Machine-learning estimates, not calculations

Zn2PN3(100) covered by Sb2TeSe2(0001); surrogate r2SCAN+rVV10; work of separation 0.52 J/m²
MgWO4(110) covered by V2AlC(0001); surrogate r2SCAN+rVV10 (remark: this method failed a lab check: work of separation); work of separation 2.25 J/m²
AgCl(110) covered by Ni3S2(10-11); surrogate r2SCAN+rVV10 (remark: this method failed a lab check: work of separation); work of separation 0.91 J/m²
I41/amd MoB(001) on I4/mmm MoSi2(101); surrogate r2SCAN+rVV10; work of separation 3.62 J/m²
FeAl6(111) covered by Mo3Te4(11-20); surrogate r2SCAN+rVV10; work of separation 0.84 J/m²
I41md NbAs(103) on P63/mmc Sr(10-11); surrogate r2SCAN+rVV10; work of separation 1.79 J/m²
BaZnOS(110) covered by In(001); surrogate r2SCAN+rVV10 (remark: this method failed a lab check: work of separation); work of separation 0.98 J/m²
R-3m NaHoS2(0001) on P4mm BaTiO3(100); surrogate r2SCAN+rVV10; work of separation 0.88 J/m²